Pr₂AlIBr₆Cl₆ (RT): ML-estimated formation enthalpy = -1.46 eV/atom
Nb3Rh0.92Au0.08 (RT): ML-estimated Debye θ = 406 K